Surrogate-model predictions.

Q: What does ML-r²SCAN+rVV10 give for a (111) slab of Na2GdScO4 in No. 10?
A: The specific surface energy is 1.0 J m⁻².

Q: What does ML-r²SCAN+rVV10 give for amorphous N53Si47 (mass density 2.981 g cm⁻³) (remark: a learned potential made the glass)?
A: The modulus of elasticity in tension is 264 GPa.

Task: estimate the ML-r²SCAN+U result for ZnNiPb2Se4O16 in No. 148.
Answer: B_0 56 GPa

Q: What does ML-r²SCAN+rVV10 with HSE06 band edges give for a Ni3Sn4 (100) contact to CrSBr (001) (remark: this method failed a lab check)?
A: The Schottky barrier height for electrons is 0.3 eV.

Task: estimate the ML-TASK result for Cd2Sn2SbP3 in No. 5.
Answer: predicted energy gap 0.9 eV

Q: What does ML-r2SCAN meta-GGA give for amorphous SiO2-La2O3-Y2O3 (molar ratio 93:4.8:2.1) (remark: a learned potential made the glass)?
A: The predicted band gap including tail states is 4.7 eV.

Q: What does ML-r²SCAN with HSE06's shift give for amorphous Al2O3-Ta2O5-PbO (molar ratio 39.5:28.6:31.9) (remark: a learned potential made the glass; this method failed a lab check)?
A: The predicted E_g (Tauc) is 4.5 eV.

Task: estimate the ML-r2SCAN meta-GGA result for amorphous Ta69Bi19Ni12 oxide (remark: a learned potential made the glass).
Answer: low-frequency dielectric constant 21

Task: estimate the ML-r²SCAN with HSE06 band edges result for Cr3Ge on top of GaN (10-10) (remark: this method failed a lab check).
Answer: Schottky barrier height for electrons 1.0 eV

Task: estimate the ML-r2SCAN meta-GGA result for SiO2/HfO2 (amorphous, oxide dipole layer with Lu/Hg = 75/25) (remark: a learned potential made the glass; this method failed a lab check; the HfO2 is largely crystalline).
Answer: gate threshold voltage shift -0.54 V

Task: estimate the ML-HSE06 hybrid DFT result for CsSeO3F in P21/c.
Answer: predicted energy gap 5.9 eV

Q: What does ML-HSE06+SOC give for the In0.5Al0.4375Ga0.0625P/Al0.0625In0.9375As heterojunction, strained to In0.25Al0.75P (001) (remark: this method failed a lab check)?
A: The E_c(In0.9375Al0.0625As) - E_c(In0.5Al0.4375Ga0.0625P) is -0.6 eV.

Q: What does ML-r²SCAN+rVV10 give for ZnIn6SnAs2Se9 in No. 156?
A: The static dielectric constant κ is 11.

Q: What does ML-r²SCAN+rVV10 give for LaCl3 in bilayer form (remark: this method failed a lab check)?
A: The interlayer separation energy is 0.31 J m⁻².

Task: estimate the ML-r2SCAN meta-GGA result for Cs2Ca6TiS4O21 in P312.
Answer: high-frequency dielectric constant ε_∞ 2.7

Q: What does ML-r²SCAN+rVV10 give for RbI (100) on a ScAlO3 (001) substrate (remark: this method failed a lab check)?
A: The work of interfacial separation is 0.4 J m⁻².